However they are worded, all statements below give machine-learned estimates of the named method's results, not calculations or measurements. Some random noise has been added.

Within ML-predicted HSE06, the association energy (isolated defects minus complex) for neutral pair from neutral constituents for the H-H pair (H_O–H_i) in o-hafnium dioxide (Pca21) comes to 2.5 eV.
Our ML-predicted r2SCAN estimate of the segregation energy for the Ca5Ge3/Si(100) heterointerface hosting germanium on the Si sublattice (remark: an idealized interface) is -0.33 eV.
In this work, the pairing energy (neutral pair from neutral constituents, positive if bound) for Cl on Si's site next to Mo on Si's site in diamond cubic Si (Fd-3m) at the ML-predicted HSE06 level is 2.2 eV.
The entry for a bismuth substitutional on oxygen neighboring a bismuth substitutional on oxygen in alpha-Al2O3 (R-3c, no. 167) records the ML-predicted HSE06 binding energy (positive if they attract) (between neutral defects) as 1.35 eV.
Next is a Se atom occupying a Ge lattice site paired with a Nb atom occupying a Si lattice site in zinc-blende Si0.5Ge0.5 (long-range-ordered alloy), where ML-predicted HSE06 puts the pairing energy for neutral pair from neutral constituents (positive means attraction) at about 1.84 eV.
The ML-predicted r2SCAN value of the segregation energy per dopant atom for the beryllium-on-Ge substitution at the Ge(111) face beneath a layer of ScPd (relaxed from COD 1523179) (remark: an idealized interface) is about -1.12 eV.
Q: What is the ML-predicted r2SCAN segregation energy per dopant atom for a substitutional beryllium atom at the interface between Zr2Ag and Si(100) (remark: an idealized interface)? A: -2.0 eV.
The ML-predicted HSE06 functional places the interstitial trapping energy (energy before capture minus energy after, neutral charge states throughout) for a single silver interstitial attached to the Ge3V complex in diamond cubic elemental silicon (Fd-3m) at 4.29 eV.
Evaluating the work of adhesion (energy per area to part the interface into relaxed surfaces, leaving the impurity where the energy is lower) for Pd(001) on Y2SiO5(-111) with a sheet density of 5.3e14 manganese atoms per cm² trapped beneath the film (remark: this method failed a lab check: a work of adhesion's change between two substrates) with ML-predicted r2SCAN+rVV10 gives 1.8 J/m².
Note on Ti on Si's site next to interstitial vanadium in diamond cubic Si (Fd-3m): binding energy Eb for neutral pair from neutral constituents (positive means attraction) with ML-predicted HSE06 is 2.1 eV.
Applied to phosphorus on a host lattice site at an interface site in the GdSi2/Si(100) stack (remark: an idealized interface), ML-predicted r2SCAN gives the bulk-to-interface segregation energy as -1.6 eV.
For an extra fluorine atom between lattice sites at the plane of contact between WSi2 and Ge(100) (remark: an idealized interface), the ML-predicted r2SCAN interfacial segregation energy (energy at the preferred interface site, taking the semiconductor interior as zero) is about -1.4 eV.
